Compound	Space group	Functional	me* [m0]
K₂PbGeCl₆	R3	ML-r2SCAN+rVV10	0.92
Li₃YAs₂O₆	P3̄m1	ML-r²SCAN	1.06
HgAsP₃	P3m1	ML-r2SCAN+rVV10	0.253
Te₁₅H₁₇BrO₂S	P1̄	ML-r2SCAN+rVV10	0.83
K₃TiBi₃Te₃As₆S₁₄	C2/c	ML-r2SCAN+rVV10	1.35
HCa₂Cu₃O₆	Fmmm	ML-r²SCAN	1.33
RaCaGe	P4/nmm	ML-r²SCAN	0.260
MgAgSeBr	P1̄	ML-r2SCAN+rVV10	0.267
Cr₂Am(Ca₂O₇)₂	P1̄	ML-r2SCAN+U	27.4
Fr2SeF6	P-3m1	ML-r²SCAN	2.27
Cs₃P₃Pb₂Br₂₄	P1̄	ML-r2SCAN+rVV10	2.16
TlInSi₂Ag₂O₇	P2₁	ML-r²SCAN	0.89
K2HfAt2F4	I4/mmm	ML-r2SCAN+rVV10	2.06
Tl₂Ag₂USe₄	C2/m	ML-r2SCAN+rVV10	3.5
Ni₆PdO₈	Fm3̄m	ML-r²SCAN	0.97
RaV₈O₂₁	P1̄	ML-r²SCAN	1.81
Mg2P2O7	P-1	ML-r²SCAN	0.49
NiZr₄O₉	C2/m	ML-r²SCAN	2.58
CuCdSi₃As₅	Cc	ML-r2SCAN+rVV10	0.194
Ba3TaF11	Cmcm	ML-r2SCAN+rVV10	25.2
Na₂MnGe₂S₆	Cc	ML-r²SCAN	2.49
LiAm(SiO3)2	Pmc21	ML-r²SCAN	25.9
Cs₂KYCl₆	P2₁/c	ML-r2SCAN+rVV10	3.8
Ca₃Th₂PbO₈	I4/mmm	ML-r2SCAN+U	0.66